CaSn2Si2O7 (P-421m, tetragonal) was studied in ML-r2SCAN, where its ε_inf equals 3.71. Within ML-HSE06, LuCr4Pt3 (Cmcm, orthorhombic) is found to have an estimated bandgap of 0.00 eV. Pt2GeSi (Pmn21, orthorhombic) was studied in ML-r2SCAN, where its Drude plasma frequency equals 4.63 eV. KGaGeS4 (P21) was studied in ML-r2SCAN, where its mean κ_lat at 300 K with no phonon–isotope scattering (r2SCAN phonon BTE) equals 0.92 W/mK. Within ML-HSE06 + spin-orbit coupling, GaAs0.0625Sb0.9375/In0.625Ga0.375As on In0.96Ga0.04P(001) (remark: this method failed a lab check) is found to have a barrier height for holes going from GaAs0.0625Sb0.9375 to In0.625Ga0.375As of 0.78 eV. Within ML-r²SCAN+rVV10, rhombohedral CaCN2(01-12) on a cubic TiCoSb(110) substrate (remark: this method failed a lab check) is found to have an interface separation energy of 1.04 J m-2. The (010) surface of IrSnAs (P21/c, monoclinic) was studied in ML-r2SCAN, where its work function Φ equals 4.66 eV. Within ML-r2SCAN, Si and Nb on each other's sites in Nb5Si3 (I4/mcm) (charge: 0) is found to have an energy required to interchange two atoms on nearby lattice sites of 4.11 eV.